Ag2 As1 Be2 Rb12 Sb5 (space group Amm2) | ML-r2SCAN shifted to the HSE06 gap+SOC | estimated onset above band gap: 0.39 eV
Mg3 Sc4 Te4 Y6 (space group Cmcm) | ML-r2SCAN+rVV10 | least unscreened plasma energy over polarisations: 1.2 eV
La8 Li5 Mn1 (space group Cmmm) | ML-r2SCAN+U+rVV10 | formation energy with spin-orbit coupling: 0.0 eV/atom
Au1 Cu3 Sb4 Sr1 Y1 (space group Pm) | ML-r²SCAN | mean sound speed: 2.1 km/s
Ca2Ta2Ga3BiO13 (space group P-4m2) | ML-r²SCAN | estimated least direct gap: 3.7 eV
As1 K1 Sn1 (space group P6₃mc) | ML-r2SCAN+rVV10 and r2SCAN | mean longitudinal polar phonon: 21 meV
C3 Cs9 F13 O9 Sr3 Zn2 (space group P-1) | ML-r²SCAN | cohesive energy with spin-orbit coupling: 4.6 eV/atom
Au1 Rh2 Y1 (space group P4/mmm) | ML-r²SCAN | reflectance (dip in reflectance): 45 %